Machine-learning estimates, not calculations

SiC (F-43m), zinc hopping between interstitial positions, 3C, net charge 0; ML-estimated r²SCAN; migration barrier 1.48 eV